Rough figures, taken from calculations and perturbed at random.

Evaluating the transition level ε(-1/0) measured from the VBM for a F interstitial defect adjacent to Sr replacing Zr in monoclinic O2Zr (remark: Sr_Zr–F_i(0) can rearrange into a lower defect; the host may rearrange around Sr_Zr–F_i(0); Sr_Zr–F_i(-1) can rearrange into a lower defect; the host may rearrange around Sr_Zr–F_i(-1); Sr_Zr–F_i can rearrange into a lower defect) with approximate PBE0 gives about 1.43 eV.
Question: For a Ca vacancy defect adjacent to Na replacing Ca in fluorite CaF2 (remark: the host may rearrange around Na_Ca–v_Ca(0); the host may rearrange around v_Ca(0)), what is the E_bind (isolated defects minus complex) for neutral pair from neutral constituents in approximate HSE? Answer: about 0.80 eV.
Approximate r2SCAN+rVV10 puts the work of separation for I41md TaP(103) on Ia-3 Lu2O3(110) (remark: this method failed a lab check: work of separation) at about 1.52 J/m².
Within the approximate r²SCAN approximation, the migration barrier ΔE_m in all three dimensions (upper limit) for interstitial Mg diffusion in AlN (charge state +2) takes the value about 2.08 eV.
Approximate r²SCAN predicts the migration barrier ΔE_m in all three dimensions (upper limit) for interstitial Br diffusion in monoclinic HfO2 (P21/c, charge state -1) (remark: The r2SCAN search in 240 sites also met a path whose top is at only about 1.2 eV) to be about 2.77 eV.
Estimated migration barrier ΔE_m in all three dimensions (upper limit) for the Sc–vacancy pair moving on the Al sublattice in AlN (charge state -3) (approximate r²SCAN): about 2.57 eV.
